Machine-learning estimates, not calculations

ML-r2SCAN+rVV10 run on tetragonal MnPt(001) covered by hexagonal NbGe₂(101̄1) finished: work of separation W_sep = 3.3 J/m2
ML-r2SCAN+rVV10 run on P21/m NbSe3(10-1) on Pnma PtSi(100) finished: work of separation W_sep = 0.7 J/m2
ML-r2SCAN+rVV10 run on rhombohedral CuRhO₂(011̄2) covered by tetragonal Bi₂O₂Se(103) finished: work of separation W_sep = 1.2 J/m2
ML-r2SCAN+rVV10 run on cubic CoAl(110) covered by cubic Mo(110) finished: work of separation W_sep = 4.8 J/m2